Estimates for ideal, clean interfaces

ML-predicted r2SCAN+rVV10 predicts that R-3m Sr3P2O8(0001) on Fm-3m Na2S(111) has a W_sep of 0.6 J/m^2.
ML-predicted r2SCAN+rVV10 gives Re (0001) covered by TiIr3 (110) a W_sep of 5.2 J/m^2.
ML-predicted r2SCAN+rVV10 gives P6222 NbSi2(10-11) on P63/mmc Tm(0001) a W_sep of 3.4 J/m^2.
ML-predicted r2SCAN+rVV10 gives Pt6Si5 (001) covered by Bi2Ir2O7 (111) a W_sep of 2.5 J/m^2.
ML-predicted r2SCAN+rVV10 predicts that CuAlTe2 (103) covered by Ag (100) (remark: this method failed a lab check: work of separation) has a W_sep of 1.1 J/m^2.
ML-predicted r2SCAN+rVV10 gives a film of Al (111) on HfO2 (210) (polar orthorhombic hafnia type) (remark: this method failed a lab check: a work of adhesion's change between two substrates) a W_sep of 1.3 J/m^2.
ML-predicted r2SCAN+rVV10 gives Pm-3m Sc3InN(110) on Pm-3m TmAu(111) a W_sep of 2.5 J/m^2.
ML-predicted r2SCAN+rVV10 gives P-6m2 WC(10-11) on Pnma SrNbO3(100) a W_sep of 2.6 J/m^2.
ML-predicted r2SCAN+rVV10 gives TiSe (10-10) covered by NbSe3 (001) a W_sep of 0.9 J/m^2.
ML-predicted r2SCAN+rVV10 predicts that Cr (111) covered by PtSe2 (0001) has a W_sep of 2 J/m^2.
ML-predicted r2SCAN+rVV10 predicts that Rb2PtS2 (001) covered by Sb (0001) (remark: this method failed a lab check: work of separation) has a W_sep of 0.3 J/m^2.
ML-predicted r2SCAN+rVV10 gives InP (110) covered by SiC (100) [F-43m] a W_sep of 3 J/m^2.
ML-predicted r2SCAN+rVV10 predicts that NiAl (110) covered by Nb3Sn (100) has a W_sep of 3.1 J/m^2.
ML-predicted r2SCAN+rVV10 predicts that Fm-3m LaS(100) on Fm-3m SrS(100) (remark: this method failed a lab check: work of separation) has a W_sep of 1.3 J/m^2.
ML-predicted r2SCAN+rVV10 gives Sm2O2S (01-11) covered by LaN (100) a W_sep of 1 J/m^2.
ML-predicted r2SCAN+rVV10 gives P213 PtAl(111) on P42/mmc PtS(100) (remark: this method failed a lab check: work of separation) a W_sep of 2.4 J/m^2.
ML-predicted r2SCAN+rVV10 predicts that SnS2 (0001) covered by InF3 (0001) has a W_sep of 0.2 J/m^2.
ML-predicted r2SCAN+rVV10 predicts that Sc5Ge3 (0001) covered by Ti3AlC2 (0001) has a W_sep of 3.4 J/m^2.
ML-predicted r2SCAN+rVV10 predicts that CrO2 (110) covered by MoB2 (01-12) has a W_sep of 2.6 J/m^2.
ML-predicted r2SCAN+rVV10 predicts that Ni3Se2 (01-12) covered by Pd (111) has a W_sep of 2.1 J/m^2.
ML-predicted r2SCAN+rVV10 gives a film of Ti (0001) on rock salt-type BaO (001) (remark: this method failed a lab check: a work of adhesion's change between two substrates) a W_sep of 1.6 J/m^2.
ML-predicted r2SCAN+rVV10 predicts that ZrNi3 (10-10) covered by β-MoTe2 (001) has a W_sep of 1.6 J/m^2.
ML-predicted r2SCAN+rVV10 gives Pm-3m HoTl(100) on Cmcm NbB(111) a W_sep of 3.5 J/m^2.
ML-predicted r2SCAN+rVV10 predicts that I4/mmm Pa(110) on P6/mmm BaAg5(0001) has a W_sep of 2.5 J/m^2.
ML-predicted r2SCAN+rVV10 gives SiC (110) [F-43m] covered by RbHoSe2 (10-14) a W_sep of 1.3 J/m^2.
ML-predicted r2SCAN+rVV10 predicts that PtF4 (100) covered by Pt2Ge (11-21) (remark: this method failed a lab check: work of separation) has a W_sep of 1.4 J/m^2.
ML-predicted r2SCAN+rVV10 gives P63/mmc Tb(0001) on P-6m2 ZrTe(11-20) a W_sep of 2.2 J/m^2.
ML-predicted r2SCAN+rVV10 predicts that Cmce Ta3I7(001) on R-3m RbLaO2(10-14) has a W_sep of 0.3 J/m^2.
ML-predicted r2SCAN+rVV10 gives cubic SrZrO3 (110) covered by In (110) (remark: this method failed a lab check: work of separation) a W_sep of 0.7 J/m^2.
ML-predicted r2SCAN+rVV10 predicts that Sr4As2O (001) covered by BaMg2Bi2 (10-11) has a W_sep of 0.9 J/m^2.
ML-predicted r2SCAN+rVV10 predicts that TaP (001) covered by YSe (100) has a W_sep of 2.3 J/m^2.
ML-predicted r2SCAN+rVV10 gives P63/mcm Hf5Al3N(10-10) on Cmcm YSi(010) a W_sep of 1.9 J/m^2.